ML-r2SCAN gives rhombohedral OsNa4H6 [R-3c] a sum of infrared (IR) band intensities of 7328 km/mol.
ML-r2SCAN predicts that tetragonal PdDy2BaO5 [P4/mbm] has a sum of infrared (IR) band intensities of 7182 km/mol.
ML-r2SCAN gives CaHI [P4/nmm] a sum of infrared (IR) band intensities of 3078 km/mol.
ML-r2SCAN+rVV10 and r2SCAN predicts that orthorhombic InNaBr4 [Pnna] has a sum of infrared (IR) band intensities of 509 km/mol.